formula  space group  theory  result
NbO-type MoN  -  ML-r²SCAN  vibrational free energy (600 K) -42 meV/atom
Ga2Sc3Si2Ti  R-3m  ML-r²SCAN  states at Fermi level 0.574 per eV per atom
Ir5AuSn6  Immm  ML-r²SCAN  reflectance (633 nm) 51.3 %
BaO9Pd3Ti  P-6c2  ML-r²SCAN  largest longitudinal d 2.1 pC/N